Machine-learning estimates, not calculations

## baddeleyite (zirconia), potassium–magnesium defect pair (K_Zr–Mg_Zr)
ML-predicted hybrid DFT (HSE06) results
pairing energy ((K_Zr-Mg_Zr)⁻³ formed from K_Zr⁻¹ + Mg_Zr⁻², energy released on pairing): 1 eV

## monoclinic hafnium oxide, fluorine–copper defect pair (F_O–Cu_i)
ML-estimated hybrid DFT (HSE06) results
pairing energy (neutral defects, energy released on pairing): 1.45 eV

## wurtzite zinc oxide (P6_3mc), manganese–titanium defect pair (Mn_Zn–Ti_Zn)
ML-predicted hybrid DFT (HSE06) results
pairing energy (E_F at the VBM, energy released on pairing): -0.94 eV

## diamond cubic silicon (Fd-3m), tantalum–manganese defect pair (Ta_Si–Mn_i)
surrogate hybrid DFT (HSE06) results
pairing energy ((Ta_Si-Mn_i)⁺¹ formed from Ta_Si⁺¹ + Mn_i⁰, energy released on pairing): 0.56 eV

## wurtzite aluminum nitride (P6_3mc), niobium–selenium defect pair (Nb_Al–Se_N)
surrogate hybrid DFT (HSE06) results
pairing energy (E_F at midgap, energy released on pairing): -0.46 eV

## beta-silicon nitride (P6_3/m), beryllium–hafnium defect pair (Be_Si–Hf_Si)
ML-hybrid DFT (HSE06) results
pairing energy (E_F at the VBM, energy released on pairing): 0.71 eV

## B3 aluminum arsenide, indium–titanium defect pair (In_Al–Ti_Al)
surrogate hybrid DFT (HSE06) results
pairing energy ((In_Al-Ti_Al)⁻¹ formed from In_Al⁰ + Ti_Al⁻¹, energy released on pairing): 0.02 eV

## 4H-silicon carbide, magnesium–silicon defect pair (Mg_Si–Si_C)
ML-predicted hybrid DFT (HSE06) results
pairing energy ((Mg_Si-Si_C)⁺³ formed from Mg_Si⁺¹ + Si_C⁺¹ + h⁺, energy released on pairing): 2.82 eV

## quartz-type germanium dioxide, chlorine–nitrogen defect pair (Cl_O–N_O)
estimated hybrid DFT (HSE06) results
pairing energy (E_F at midgap, energy released on pairing): 0.68 eV

## beta-Ga2O3 (C2/m), Ca on Ga's site next to interstitial C
ML-hybrid DFT (HSE06) results
pairing energy (neutral defects, energy released on pairing): 3.28 eV

## hexagonal lanthanum oxide (P-3m1), tungsten–vacancy defect pair (W_La–V_O)
estimated hybrid DFT (HSE06) results
pairing energy ((W_La-V_O)⁻¹ formed from W_La⁻¹ + V_O⁰, energy released on pairing): 0.96 eV

## zinc-blende gallium antimonide, aluminum–gallium defect pair (Al_Ga–Ga_Sb)
ML-predicted hybrid DFT (HSE06) results
pairing energy ((Al_Ga-Ga_Sb)⁻² formed from Al_Ga⁰ + Ga_Sb⁻², energy released on pairing): 0.06 eV